# A fitted model's guesses for real and hypothetical materials (not simulated directly)

With ML-r²SCAN+rVV10, we obtain for the Mo(111)–monolayer MoSSe (Se side down) interface an unrelaxed work of adhesion of 1.58 J m-2.
With ML-r²SCAN+rVV10, we obtain for the RhTe2–monolayer ZrNCl interface an unrelaxed work of adhesion of 0.22 J m-2.
Calculations on the Ca2N–monolayer PdS2 interface with ML-r²SCAN+rVV10 yield an unrelaxed work of adhesion of 2.25 J m-2.
With ML-r²SCAN+rVV10, we obtain for the 1T-TaS2–monolayer ZrS2 interface an unrelaxed work of adhesion of 0.25 J m-2.
Calculations on the Os(0001)–monolayer TiS3 interface with ML-r²SCAN+rVV10 yield an unrelaxed work of adhesion of 2.99 J m-2.
With ML-r²SCAN+rVV10, we obtain for the CoSi2(110)–monolayer GeSe interface an unrelaxed work of adhesion of 1.85 J m-2.
With ML-r²SCAN+rVV10, we obtain for the Pb(110)–monolayer WSi2N4 interface an unrelaxed work of adhesion of 0.29 J m-2.
With ML-r²SCAN+rVV10, we obtain for the VTe2–monolayer phosphorene interface an unrelaxed work of adhesion of 0.30 J m-2.
Calculations on the Sn(100)–monolayer MoTe2 interface with ML-r²SCAN+rVV10 yield an unrelaxed work of adhesion of 0.42 J m-2.
With ML-r²SCAN+rVV10, we obtain for monolayer GaS on ZrN(100) an unrelaxed work of adhesion of 1.45 J m-2.
With ML-r²SCAN+rVV10, we obtain for the VN(100)–monolayer BiOCl interface an unrelaxed work of adhesion of 0.42 J m-2.
With ML-r²SCAN+rVV10, we obtain for monolayer WSSe (Se side down) on Al(100) an unrelaxed work of adhesion of 0.37 J m-2.
Calculations on the Ni(111)–monolayer GaTe interface with ML-r²SCAN+rVV10 yield an unrelaxed work of adhesion of 1.14 J m-2.
With ML-r²SCAN+rVV10, we obtain for the AuIn2(111)–monolayer GaSe interface an unrelaxed work of adhesion of 0.30 J m-2.
Calculations on monolayer PtSe2 on RhTe2 with ML-r²SCAN+rVV10 yield an unrelaxed work of adhesion of 0.38 J m-2.
With ML-r²SCAN+rVV10, we obtain for the ZrSiS–monolayer MoSi2N4 interface an unrelaxed work of adhesion of 0.32 J m-2.
With ML-r²SCAN+rVV10, we obtain for the Pt3Sn(111)–monolayer ZrSe2 interface an unrelaxed work of adhesion of 0.99 J m-2.
Calculations on monolayer ZrNCl on Ag(111) with ML-r²SCAN+rVV10 yield an unrelaxed work of adhesion of 0.42 J m-2.
With ML-r²SCAN+rVV10, we obtain for monolayer h-BN on Ir(111) an unrelaxed work of adhesion of 0.44 J m-2.
Calculations on the Cd(0001)–monolayer phosphorene interface with ML-r²SCAN+rVV10 yield an unrelaxed work of adhesion of 0.54 J m-2.
With ML-r²SCAN+rVV10, we obtain for the Hf(0001)–monolayer SnSe2 interface an unrelaxed work of adhesion of 6.79 J m-2.
With ML-r²SCAN+rVV10, we obtain for the RuO2(110)–monolayer Bi2Se3 interface an unrelaxed work of adhesion of 0.40 J m-2.
Calculations on the RhTe2–monolayer ZrS3 interface with ML-r²SCAN+rVV10 yield an unrelaxed work of adhesion of 0.28 J m-2.
Calculations on monolayer GaS on Pt(111) with ML-r²SCAN+rVV10 yield an unrelaxed work of adhesion of 0.82 J m-2.